Machine-learning estimates (not calculations).

We ran ML-r2SCAN on ScSb on BeTe(110) and found that its interfacial energy is 0.1 J/m^2.
We ran ML-r2SCAN on the interface between BeCu and InGaAs2(001) and found that its interfacial energy is 1.2 J/m^2.
When the interface between Zr5Te4 and AlGaAs2(001) is calculated with ML-r2SCAN, the interfacial energy is 0.3 J/m^2.
When the interface between Ca5Si3 and ZnO(0001) is calculated with ML-r2SCAN, the interfacial energy is -2.7 J/m^2.
When the interface between CrB and Si(100), with O segregation is calculated with ML-r2SCAN, the interfacial energy is 1.0 J/m^2.
When the interface between YB12 and Ge(111) is calculated with ML-r2SCAN, the interfacial energy is 1.5 J/m^2.
We ran ML-r2SCAN on the interface between PtCoO2 and GaN(000-1) and found that its interfacial energy is -1.5 J/m^2.
When NbSi2 on InP(001) is calculated with ML-r2SCAN, the interfacial energy is 1.3 J/m^2.
When HfC on CdTe(001) is calculated with ML-r2SCAN, the interfacial energy is 1.0 J/m^2.
We ran ML-r2SCAN on the interface between Ru2B3 and diamond(110) and found that its interfacial energy is 4.1 J/m^2.
When YGa2 on β-Ga2O3(-201) is calculated with ML-r2SCAN, the interfacial energy is -1.4 J/m^2.
We ran ML-r2SCAN on the interface between VZn3 and AlGaAs2(110) and found that its interfacial energy is 1.0 J/m^2.
We ran ML-r2SCAN on the interface between AuSb2 and InGaP2(001) and found that its interfacial energy is 0.6 J/m^2.
When the interface between GdSi2 and GaN(000-1) is calculated with ML-r2SCAN, the interfacial energy is 0.2 J/m^2.
When TiPt8 on GaAs(001) is calculated with ML-r2SCAN, the interfacial energy is 0.2 J/m^2.
We ran ML-r2SCAN on the interface between Fe and 4H-SiC(000-1) and found that its interfacial energy is 4.3 J/m^2.
We ran ML-r2SCAN on RhGa on BP(001) and found that its interfacial energy is 1.1 J/m^2.
When the interface between HfRu and ZnS(110) is calculated with ML-r2SCAN, the interfacial energy is 0.7 J/m^2.
When the interface between HfSn and β-Ga2O3(-201) is calculated with ML-r2SCAN, the interfacial energy is -3.2 J/m^2.
When the interface between NbAl3 and c-BN(110) is calculated with ML-r2SCAN, the interfacial energy is 3.6 J/m^2.
We ran ML-r2SCAN on the interface between TiAl2 and Ga2AsSb(001) and found that its interfacial energy is 0.9 J/m^2.
When the interface between VSn2 and InAlP2(001) is calculated with ML-r2SCAN, the interfacial energy is 0.7 J/m^2.
We ran ML-r2SCAN on the interface between VRh and Si(110) and found that its interfacial energy is -0.6 J/m^2.
When the interface between TaSn2 and BeTe(001) is calculated with ML-r2SCAN, the interfacial energy is 0.9 J/m^2.